Estimates for ideal, clean interfaces

RbDyS2(0001) covered by trigonal La2O3(0001); estimated r2SCAN+rVV10; interfacial work of separation: 0.21 J m⁻²